Output of a DFT surrogate (not first-principles results).

ML-r²SCAN, from the Fermi surface run on CaC [Cmmm] finished: mean plasma frequency = 3.45 eV